compound, space group, method, work function [eV]
Ba2RhF2(100) surface, I4/mmm, ML-r²SCAN+rVV10, 2.00
TiPdPt(210) surface, Pnma, ML-r2SCAN, 4.60